Estimates for ideal, clean interfaces

| crystal | method | remark | work of separation [J/m²] |
|---|---|---|---|
| pentamolybdenum trisilicide (100)/terbium(0001) | ML-predicted r²SCAN+rVV10 | - | 3.65 |
| technetium(0001)/calcium(100) | ML-predicted r²SCAN+rVV10 | - | 2.27 |
| thorium(100)/zirconium dihydride (101) | ML-predicted r²SCAN+rVV10 | - | 2.14 |
| Pnma CoB(001) on I4/mmm TiGa3(001) | ML-predicted r²SCAN+rVV10 | - | 3.88 |
| cubic zinc sulfide (111)A/barium tungstate (001) | ML-predicted r²SCAN+rVV10 | - | 0.4 |
| Mo2GaC(10-12)/nickel monosilicide (001) | ML-predicted r²SCAN+rVV10 | - | 3.02 |
| Mo5Ge3(101)/AlGaN2(100) [wurtzite (11-20)] | ML-predicted r²SCAN+rVV10 | this method failed a lab check: work of separation | 2.52 |
| Ta4AlC3(0001)/ScPt(110) | ML-predicted r²SCAN+rVV10 | - | 3.68 |
| TmAu(110)/Pd3Sn(110) | ML-predicted r²SCAN+rVV10 | - | 3.32 |
| Fm-3m TmN(100) on P-3m1 BaMg2Sb2(10-11) | ML-predicted r²SCAN+rVV10 | - | 0.68 |
| HfMo2(110)/NdCd(100) | ML-predicted r²SCAN+rVV10 | - | 3.38 |
| FeNi3(100)/Zr3GeO8(001) | ML-predicted r²SCAN+rVV10 | this method failed a lab check: work of separation | 2.26 |
| Hf3Al3C5(0001)/LaCu2(0001) | ML-predicted r²SCAN+rVV10 | - | 3.09 |
| SrSn2As2(0001)/Nb3Te(111) | ML-predicted r²SCAN+rVV10 | - | 2.14 |
| magnesium diboride (10-10)/V6Si5(011) | ML-predicted r²SCAN+rVV10 | - | 4.79 |
| LuIr2(100)/TaRu(110) | ML-predicted r²SCAN+rVV10 | - | 4.93 |
| Sr3BiN(110)/CdZnTe2(112) [zincblende (110)] | ML-predicted r²SCAN+rVV10 | - | 0.7 |
| P63/mmc Ti2AlN(0001) on P21/m TaSe3(10-1) | ML-predicted r²SCAN+rVV10 | - | 2.62 |
| LaPt2(111)/hexagonal yttrium disilicide (10-10) | ML-predicted r²SCAN+rVV10 | - | 2.8 |
| Fm-3m ZrB12(111) on Pm-3m ThTe(111) | ML-predicted r²SCAN+rVV10 | - | 4.08 |
| P-6m2 TaN(10-10) on Pm-3m VTc(111) | ML-predicted r²SCAN+rVV10 | - | 3.24 |
| P63mc CdS(10-10) on F-43m CdTe(100) | ML-predicted r²SCAN+rVV10 | - | 0.47 |
| I4/mmm Pt2Si(101) on I4/mmm Ba2HfS4(001) | ML-predicted r²SCAN+rVV10 | this method failed a lab check: work of separation | 1.04 |
| Pm-3m ZrRu(100) on Fm-3m YN(100) | ML-predicted r²SCAN+rVV10 | this method failed a lab check: work of separation | 2.29 |